Estimated by a model fitted to DFT

With ML-predicted r2SCAN+rVV10, we obtain for the LaRh(010)/NbRh$_{3}$(100) interface a work of separation W$_{sep}$ of 2.93 J/m^2.
With ML-predicted r2SCAN+rVV10, we obtain for the ZrIr$_{3}$(111)/Pt$_{3}$Si(110) interface a work of separation W$_{sep}$ of 4.7 J/m^2.
Calculations on the LiZn(100)/YGe$_{3}$(010) interface with ML-predicted r2SCAN+rVV10 yield a work of separation W$_{sep}$ of 1.79 J/m^2.
Calculations on P4/mmm CoPt(100) on Pnma CoB(210) with ML-predicted r2SCAN+rVV10 yield a work of separation W$_{sep}$ of 4.19 J/m^2.
With ML-predicted r2SCAN+rVV10, we obtain for the interface between Pt$_{3}$Sn(111) and MgB-terminated aluminium diboride-type MgB$_{2}$(10$\bar{1}$4) (remark: this method has passed no lab check, and failed one on pairs that react) a work of separation W$_{sep}$ of 2.94 J/m^2.
With ML-predicted r2SCAN+rVV10, we obtain for the SrZnF$_{4}$(001)/CaO(100) interface a work of separation W$_{sep}$ of 0.77 J/m^2.
Calculations on Pm-3m TbHg(100) on Fm-3m ZrO2(110) with ML-predicted r2SCAN+rVV10 (remark: this method failed a lab check: work of separation) yield a work of separation W$_{sep}$ of 2.12 J/m^2.
Calculations on Pmmn Ag3Sn(001) on P63/mmc Sr(0001) with ML-predicted r2SCAN+rVV10 yield a work of separation W$_{sep}$ of 1.64 J/m^2.
Calculations on P63mc ZnS(0001)B on R-3m Sb2Te3(0001) with ML-predicted r2SCAN+rVV10 yield a work of separation W$_{sep}$ of 0.26 J/m^2.
Calculations on the TmTl(110)/SrZn$_{2}$As$_{2}$(0001) interface with ML-predicted r2SCAN+rVV10 (remark: this method failed a lab check: work of separation) yield a work of separation W$_{sep}$ of 1.55 J/m^2.
Calculations on the Tc(0001)/bcc W(100) interface with ML-predicted r2SCAN+rVV10 yield a work of separation W$_{sep}$ of 5.63 J/m^2.
With ML-predicted r2SCAN+rVV10, we obtain for Fm-3m Al(111) on P63/mmc C(0001) a work of separation W$_{sep}$ of 0.25 J/m^2.
Calculations on P42/mnm Ti2N(210) on Fm-3m YP(100) with ML-predicted r2SCAN+rVV10 yield a work of separation W$_{sep}$ of 2.17 J/m^2.
With ML-predicted r2SCAN+rVV10, we obtain for the ScGe$_{2}$(010)/YSi(001) interface a work of separation W$_{sep}$ of 2.11 J/m^2.
Calculations on the Hf$_{3}$Ge$_{2}$(110)/YZn(100) interface with ML-predicted r2SCAN+rVV10 yield a work of separation W$_{sep}$ of 3.34 J/m^2.
Calculations on the interface between Na(110) and B-terminated CuAl2-type Mo$_{2}$B(001) with ML-predicted r2SCAN+rVV10 (remark: this method has passed no lab check, and failed one on pairs that react) yield a work of separation W$_{sep}$ of 1.63 J/m^2.
Calculations on the interface between Ca(001) and Al$_{2}$O$_{3}$(0001) (corundum type) with ML-predicted r2SCAN+rVV10 (remark: this method failed a lab check: a work of adhesion's change between two substrates) yield a work of separation W$_{sep}$ of 1.78 J/m^2.
With ML-predicted r2SCAN+rVV10, we obtain for the MgAu(110)/Nb$_{3}$S$_{4}$(10$\bar{1}$0) interface a work of separation W$_{sep}$ of 1.64 J/m^2.
Calculations on the CaPtF$_{6}$(01$\bar{1}$2)/InN(10$\bar{1}$0) interface with ML-predicted r2SCAN+rVV10 yield a work of separation W$_{sep}$ of 0.96 J/m^2.
With ML-predicted r2SCAN+rVV10, we obtain for the Na$_{3}$OCl(100)/ThS$_{2}$(100) interface a work of separation W$_{sep}$ of 0.59 J/m^2.
With ML-predicted r2SCAN+rVV10, we obtain for the tetragonal GeO$_{2}$(110)/CuCrO$_{2}$(01$\bar{1}$2) interface a work of separation W$_{sep}$ of 1.99 J/m^2.
Calculations on the cubic CdSe(111)A/BaMg$_{2}$As$_{2}$(0001) interface with ML-predicted r2SCAN+rVV10 yield a work of separation W$_{sep}$ of 0.91 J/m^2.
Calculations on the Mg(0001)/Ra(100) interface with ML-predicted r2SCAN+rVV10 yield a work of separation W$_{sep}$ of 0.79 J/m^2.
With ML-predicted r2SCAN+rVV10, we obtain for the interface between W(110) and B-type pentoxide-type Ta$_{2}$O$_{5}$(111) (remark: this method failed a lab check: a work of adhesion's change between two substrates) a work of separation W$_{sep}$ of 1.9 J/m^2.